Approximate values from a learned model for materials that may not exist:

ML-r2SCAN meta-GGA run on Sc₆AsS₃ (#11), (001) face finished: work function φ = 3.30 eV